Approximate values from a learned model for real and hypothetical materials:

[ML-HSE06 on a learned potential's paths] monoclinic Ba2Sc2Se5 (C2/m), Sc vacancy hopping, ion charge: 1, path: the easiest: migration energy = 1.23 eV
[ML-r2SCAN on a learned potential's paths] Cu2GeO3 (P63/m), O migration by the vacancy mechanism, charge: -2, path: the easiest: migration energy = 0.61 eV